Learned estimates of DFT results for real and hypothetical materials:

According to ML-r²SCAN, Rb3TiAg2F13 [P-1, #2] has a density-of-states mass md* for holes of 14.4 m₀.
According to ML-r2SCAN+rVV10 and r2SCAN, K2Li6ThTe6 [R-3, #148] has an electron Fröhlich coupling constant of 2.86.
According to ML-r²SCAN, SrPt2SnIn [P21/m, #11] has an imaginary part of the dielectric constant due to interband transitions at 1 eV of 35.8.
According to ML-r2SCAN+rVV10, CaTi12 [P6/mmm] has an imaginary part of the dielectric constant due to interband transitions at 3 eV of 16.1.
At the ML-r2SCAN+rVV10 and r2SCAN level, SrZn8Ga7B7Te28S2 [I-4, #82] shows an Eb (hole polaron) of 15.3 meV.
At the ML-r²SCAN level, La3LuTh3Al4 [I4/mmm] shows a second-order elastic constant C33 of 78 GPa.
At the ML-r²SCAN level, SmCo3B2 [P6/mmm] shows an imaginary part of the dielectric constant due to interband transitions at 2 eV of 21.1.
According to ML-r²SCAN, CoCuSnGe4 [Amm2, #38] has a min(E_non-FM) − EFM of -2 meV per magnetic atom.